formula & functional & remark & separation work [J/m^2] \\
\hline
Au(001) on AlN(10−10) (wurtzite structure) & ML-r2SCAN+rVV10 & this method failed a lab check & 1.90 \\
YAlO$_{3}$(010)/Sb(0001) interface & ML-r2SCAN+rVV10 & this method failed a lab check & 0.91 \\